1. Hg₀.₁₂₅Mg₀.₈₇₅Te/Zn₀.₀₆₂₅Cd₀.₈₁₂₅Mg₀.₁₂₅Te heterostructure, strained to CdTe (001): ML-HSE06 + spin-orbit coupling (remark: this method failed a lab check) hole barrier from Hg₀.₁₂₅Mg₀.₈₇₅Te into Zn₀.₀₆₂₅Cd₀.₈₁₂₅Mg₀.₁₂₅Te -0.41 eV
2. In₀.₀₆₂₅Al₀.₁₈₇₅Ga₀.₇₅N/In₀.₀₆₂₅Al₀.₆₈₇₅Ga₀.₂₅N heterostructure, strained to GaN (0001): ML-HSE06 + spin-orbit coupling (remark: this method failed a lab check) hole barrier from In₀.₀₆₂₅Al₀.₁₈₇₅Ga₀.₇₅N into In₀.₀₆₂₅Al₀.₆₈₇₅Ga₀.₂₅N 0.32 eV
3. In₀.₈₁₂₅Ga₀.₁₈₇₅As₀.₅₆₂₅P₀.₄₃₇₅/In₀.₆₂₅Al₀.₃₇₅P heterostructure, strained to InP (001): ML-HSE06 + spin-orbit coupling (remark: this method failed a lab check) hole barrier from In₀.₈₁₂₅Ga₀.₁₈₇₅As₀.₅₆₂₅P₀.₄₃₇₅ into In₀.₆₂₅Al₀.₃₇₅P 0.35 eV
4. CdSe/Al₀.₅Ga₀.₅As₀.₇₅Sb₀.₂₅ heterostructure, strained to In₀.₁₂₅Al₀.₈₇₅As (001): ML-HSE06 + spin-orbit coupling (remark: this method failed a lab check) hole barrier from CdSe into Al₀.₅Ga₀.₅As₀.₇₅Sb₀.₂₅ -0.80 eV
5. In0.9375Al0.0625As/In0.9375Al0.0625As0.625P0.375 on InP(001): ML-HSE06 + spin-orbit coupling (remark: this method failed a lab check) hole barrier from In₀.₉₃₇₅Al₀.₀₆₂₅As into In₀.₉₃₇₅Al₀.₀₆₂₅As₀.₆₂₅P₀.₃₇₅ 0.20 eV
6. In₀.₇₅Al₀.₂₅As/In₀.₆₂₅Al₀.₃₇₅As₀.₅Sb₀.₅ heterostructure, strained to In₀.₃₁₂₅Al₀.₆₈₇₅As₀.₈₇₅Sb₀.₁₂₅ (001): ML-HSE06 + spin-orbit coupling (remark: this method failed a lab check) hole barrier from In₀.₇₅Al₀.₂₅As into In₀.₆₂₅Al₀.₃₇₅As₀.₅Sb₀.₅ -0.53 eV
7. Hg₀.₁₈₇₅Cd₀.₈₁₂₅S₀.₈₇₅Te₀.₁₂₅/In₀.₃₁₂₅Ga₀.₆₈₇₅As₀.₇₅P₀.₂₅ heterostructure, strained to GaAs (001): ML-HSE06 + spin-orbit coupling (remark: this method failed a lab check) hole barrier from Hg₀.₁₈₇₅Cd₀.₈₁₂₅S₀.₈₇₅Te₀.₁₂₅ into In₀.₃₁₂₅Ga₀.₆₈₇₅As₀.₇₅P₀.₂₅ -0.69 eV
8. Zn0.5Cd0.5S/Ge on InP(001): ML-HSE06 + spin-orbit coupling (remark: this method failed a lab check) hole barrier from Zn₀.₅Cd₀.₅S into Ge -1.86 eV